Machine-learning estimates for possibly hypothetical materials (not simulated directly).

[ML-r2SCAN] B2O3 (diboron trioxide) (P-4, #81): ε_∞ = 2.84
[ML-r2SCAN+U and HSE06] Ni3VO4(AsO4) (C2/m, #12): ε_∞ = 4.18
[ML-r2SCAN] Ac3Lu3Sc6P2O23 (R-3m): electronic contribution to the dielectric constant from r2SCAN = 4.17
[ML-HSE06] KSm2CuTe4 (Cmcm): ε_∞ = 7.47
[ML-HSE06] Na13Ge3O15 (P21/c, #14): ε_∞ = 2.44
[ML-r2SCAN] Li2NiSe2 (Cmc21, #36): electronic contribution to the dielectric constant from r2SCAN = 7.39
[ML-r2SCAN] BeZnTi2N4 (Pbam, #55): electronic contribution to the dielectric constant from r2SCAN = 9.1
[ML-r2SCAN] ordered Ca3Sb1.5As0.5 (P21/c, #14): electronic contribution to the dielectric constant from r2SCAN = 7.96
[ML-HSE06, on the structure from r2SCAN+U] TiV2O7 (P1, #1): ε_∞ = 5.02
[ML-r2SCAN+U+rVV10 and HSE06] C5H11TiNO6 (Cc, #9): ε_∞ = 2.67
[ML-HSE06] AlH3 (aluminum trihydride) (Fm-3m, #225): ε_∞ = 3.99
[ML-HSE06] Na3Ag3Sc4O9 (P2/m): ε_∞ = 4.04
[ML-r2SCAN] Li6TaVTe8 (I-42m, #121): electronic contribution to the dielectric constant from r2SCAN = 5.43
[ML-r2SCANh] Ca3BiN (Pm-3m, #221): ε_∞ = 8.9
[ML-r2SCAN+U and HSE06] Sr2CeMnO6 (P21/c, #14): ε_∞ = 5.03
[ML-r2SCAN+U and HSE06] CrSbO4 (chromium antimonate) (P21212, #18): ε_∞ = 4.45